ML-r²SCAN predicts that Mg7Al7Ga2 (space group Fm-3m) has a ħω_p (intraband, unscreened) of 4.3 eV.
ML-r²SCAN with spin–orbit coupling predicts that Na2SnN6H12 (space group No. 148) has a spin splitting ΔCB of 0 meV.
ML-r²SCAN gives RhLaCa3 (space group No. 12) a reflectance at 450 nm of 46 %.
ML-r²SCAN+rVV10 predicts that SnO2(110) with a LaBi(100) overlayer has an interface dipole potential of -1.9 eV.
ML-r²SCAN gives MnKAl2 (space group Pmma) a cohesive energy of 2.8 eV atom⁻¹.
ML-r²SCAN gives Al6GaFeB13Pt40 (space group No. 164) a cV(298 K) of 0.16 kJ/(kg K).
ML-r²SCAN gives CuSnAs2O8 (space group No. 11) a θD of 368 K.
ML-r²SCAN+rVV10 with HSE06 band edges predicts that Pm-3m PbTiO3(100) on P4/nmm SrTiN2(001) has a conduction band lineup (PbTiO3 measured from SrTiN2) of 0.0 eV.
ML-r²SCAN+rVV10 gives SrSb2O6(11-20) with an InGaAs2(112) [zincblende (110)] overlayer an interface dipole potential of -0.2 eV.
ML-r²SCAN+U predicts that MoNiAg2O4 (space group No. 10) (evaluated at temperature T = 300 K) has a CV of 2.6 MJ/(m³ K).
ML-r²SCAN gives ScYGe2O7 (space group No. 5) an αh of 5.
ML-r²SCAN+rVV10 predicts that NaCl(100) with an Ag2F(01-11) overlayer has a shortest film–substrate distance of 2.3 Å.
ML-r²SCAN gives the (221) surface of RuNb2O6 (space group P42/mnm) an average surface stress (fxx + fyy)/2 (positive in tension) of -0.1 N/m.
ML-r²SCAN gives YBe2Ge2 (space group No. 127) an elastic stiffness C11 of 170 GPa.
ML-r²SCAN gives the (210) surface of Cu3SrO4 (space group No. 223) (from the bulk band edges) an E_vac − E_CBM of 3.9 eV.
ML-HSE predicts that Mg2Ag4BF11 (space group Cmcm) has an electronic polarisability of 18 Å³ per formula unit.
ML-r²SCAN gives MgZn2-type Ru2Zr a maximum local moment m_max of 0.20 Bohr magnetons.
ML-r²SCAN+rVV10 gives Au4Sc3 (space group No. 139) a modulus of elasticity in tension of 136 GPa.
ML-r²SCAN predicts that AlRh3Ti2 (space group No. 164) has a reflectance at 633 nm of 45 %.
ML-r²SCAN+rVV10 predicts that SnO2(100) with an IrSi(010) overlayer has an interface dipole potential of -1.2 eV.
ML-r²SCAN+rVV10 predicts that LaBiSe3 (space group P21/m) has a binding energy per atom relative to free atoms (SOC included) of 4.1 eV atom⁻¹.
ML-r²SCAN with spin–orbit coupling gives LiYCr2O8 (space group I-4m2) a spin splitting ΔCB of 0 meV.
ML-HSE predicts that Th incorporated on the Ca sublattice (Th_Ca) in Ca2SbF (space group No. 227) (remark: further charges may be stable) has a transition level ε(0/−1) measured down from the CBM of 0.1 eV.
ML-r²SCAN gives La2Ni2Al3Sn (space group Cmmm) (remark: probably metallic, and in good metals electrons carry most of the heat) a κ_min of 0.79 W m-1 K-1.